Crystal; Method; Remark; Dens. [g/cc]
amorphous zirconium-antimony-tellurium-selenium (34 at.% Zr, 21 at.% Sb, 27 at.% Te and 18 at.% Se); ML-r2SCAN+rVV10; a learned potential made the glass; 5.85